Learned estimates of DFT results:

We ran an ML model of a learned potential on amorphous Sc48Y30Si16Ti6 oxide and found that its density is 4.07 g/cm³.
We ran ML-r2SCAN on amorphous Sn81Ga19 oxide (remark: a learned potential made the glass) and found that its static dielectric constant is 14.2.